Surrogate-model predictions

Q: What does ML-estimated r²SCAN give for migration of the N interstitial in zinc oxide (P6_3mc, no. 186) (wurtzite, charge state +3)?
A: The migration barrier is 1.41 eV.

Q: What does surrogate r²SCAN give for the Ba–vacancy pair moving on the Si sublattice in silicon carbide (F-43m, no. 216) (3C, charge state +2)?
A: The migration barrier is 5.77 eV.

Q: What does estimated r²SCAN give for As migration by the interstitial mechanism in LiTaO3 (R3c) (rhombohedral, charge +1)?
A: The migration barrier is 0.96 eV.

Task: estimate the ML-estimated r²SCAN result for Mo migration by the interstitial mechanism in Al2O3 (C2/m) (θ-phase, charge +3).
Answer: migration barrier 1.6 eV

Q: What does estimated r²SCAN give for C migration by the interstitial mechanism in In2O3 (Ia-3) (bixbyite, charge +4)?
A: The migration barrier is 1.77 eV.

Task: estimate the estimated r²SCAN result for O migration by the vacancy mechanism in GaP (F-43m) (zinc-blende, on P's site, paired with a vacancy of P, charge -2).
Answer: migration barrier 2.81 eV

Task: estimate the surrogate r²SCAN result for migration of the B interstitial in As2 Ga1 In1 (P-4m2, no. 115) (ordered zinc-blende, charge state +3).
Answer: migration barrier 1.15 eV

Task: estimate the ML-estimated r²SCAN result for migration of the S interstitial in copper(I) oxide (Pn-3m, no. 224) (cuprite, charge state 0).
Answer: migration barrier 0.5 eV